ZnTa4O11 (space group P6322) by ML-r²SCAN => static dielectric constant ε0 49.3
potassium lanthanum tetrafluoride (space group P1) by ML-r²SCAN => effective mass of holes 11.2 m0
ScPd2Si3 (space group C2/m) by ML-r²SCAN => bulk modulus B0 138 GPa
Er5Sn2Te2 (space group Cmce), migration of the Er vacancy, path: the easiest by ML-r2SCAN on a learned potential's paths => E_mig 1.38 eV